Calculated results with some random noise added

SrTiO3 (I4/mcm), Li atom at an interstitial site, q = +1, tetragonal / approximate HSE06 / rate-limiting migration barrier (in all three dimensions): 0.35 eV
3C-SiC, Na(i), q = +1 / approximate r2SCAN / migration enthalpy (in all three dimensions): 1.03 eV
θ-Al2O3, Mn in interstitial configuration, q = +2, unpaired electrons: 5 / approximate r2SCAN / migration energy (along [0 1 0]): 0.63 eV
TiC, vacancy-assisted Sn on Ti sites (with V_Ti), rock-salt / approximate r2SCAN (remark: The search reached its limit of time before it had tried every likely hop, so a lower path is likelier than usual; In r2SCAN the search met a form with two or more host atoms on other elements' sites, 4.6 eV under the path's top; The C atoms round a vacancy of Ti can bond to each other in many ways, of which a search meets only some) / energy barrier for diffusion (excluding formation) (in all three dimensions): 5.81 eV
bixbyite Y2O3, +2 state of interstitial Zn / approximate r2SCAN / long-range migration barrier (in all three dimensions): 0.76 eV
GaP, mobile interstitial Co carrying total charge +1, zinc-blende, unpaired electrons: 2 / approximate HSE06 / migration barrier (in all three dimensions): 0.43 eV
HfO2, Cu interstitial [+2], polar orthorhombic, unpaired electrons: 1 / approximate r2SCAN / migration enthalpy (along [0 0 1]): 1.7 eV
Ag (Fm-3m), Mn hopping via vacancies, fcc, on Ag's site, paired with a vacancy of Ag / approximate r2SCAN / migration enthalpy (in all three dimensions): 0.88 eV
AlN (P63mc), 0 state of Ar_i, wurtzite / approximate r2SCAN (remark: r2SCAN's barrier changed by +0.46 eV from the smaller supercell to the larger, so it may not be converged in the cell's size) / long-range migration barrier (within the (0 0 1) plane): 1.8 eV
InGaAs2 (P-4m2), mobile interstitial Mg carrying total charge +2, ordered zinc-blende / approximate HSE06 / energy barrier for diffusion (excluding formation) (within the (0 0 1) plane): 1.01 eV
fcc Cu, Cu-site Pt with an adjacent Cu vacancy / approximate r2SCAN / migration energy (in all three dimensions): 1.31 eV
Hf0.5Zr0.5O2 in hafnia's polar orthorhombic form, with Hf and Zr in alternate (001) planes, C_int in charge state +4 / approximate HSE06 / migration barrier (along [1 0 0]): 0.62 eV
Rh, Zn_Rh bound to a nearest-neighbour Rh vacancy, fcc / approximate r2SCAN / migration energy (in all three dimensions): 2.02 eV
silicon, C_int(0) / approximate r2SCAN / kinetic barrier to long-range diffusion (in all three dimensions): 0.71 eV
CdTe (F-43m), Al substituting Cd and migrating via a Cd vacancy, q = -1, zinc-blende / approximate r2SCAN / migration barrier (in all three dimensions): 1.53 eV